Every entry in this file is a machine-learned estimate of what the listed functional would return, not a calculated or measured result. Some random noise has been added.

We report the surrogate HSE06 binding energy (neutral pair relative to its separate neutral parts, positive if bound) for the Ti_i defect in the first coordination shell of the Zn_Ge substitutional defect in germanium as about 1.8 eV.
[surrogate r2SCAN] The bulk-to-interface segregation energy for interstitial Nb placed at the BaSi6-on-Si(001) interface (remark: an idealized interface) is -1.05 eV.
The surrogate HSE06 prediction for the defect-defect binding energy of Sr on the Ca sublattice and interstitial Al on neighbouring sites in CaF2 (Fm-3m) (remark: all defects neutral) is 1.4 eV.
In the surrogate HSE06 description of Pt substituting for Ga and the Ti_Ga substitutional defect side by side in zinc-blende GaAs, the pair binding energy (neutral charge states, negative if unbound) is 0.4 eV.
According to surrogate r2SCAN+rVV10, the film-substrate work of separation (including relaxation, with the impurity remaining on the surface where it is more stable) for a film of Pd(001) on ζ-Fe2N-type W2C(111) with 5.1 O atoms per square nanometre at the interface (remark: this method has passed no lab check, and failed one on pairs that react) equals 2.3 J/m2.
Checked the surrogate HSE06 trapping energy (energy released when the neutral cluster binds one more neutral interstitial) for interstitial Zn added to a vacancy decorated with four Ge on adjacent substitutional sites in silicon and got about 5.2 eV.
For reference, the surrogate r2SCAN interface segregation energy (lowest-energy interface site minus semiconductor bulk site) for a single Na interstitial at the Si(111) face beneath a layer of CaGe2 (CaSi2 type) (remark: an idealized interface) is -0.2 eV.
Property: neutral-pair binding energy; system: an interstitial Mn atom and a substitutional Hf atom on neighbouring sites in silicon; surrogate HSE06 value: 1.45 eV.
If surrogate HSE06 is used for the Ag interstitial attached to a cluster of three C substituted next to a vacancy in Si (Fd-3m), the resulting attachment energy (one extra neutral interstitial joining a neutral cluster, positive if bound) is 4.3 eV.
In the surrogate r2SCAN+rVV10 description of an interface holding 1.2e15 atoms/cm² of O between CuAu(101) and Ti-ended aluminium diboride-type TiB2(0001) (remark: this method has passed no lab check, and failed one on pairs that react), the work of adhesion (energy per area to part the interface into relaxed surfaces, leaving the impurity where the energy is lower) is 0.44 J/m².
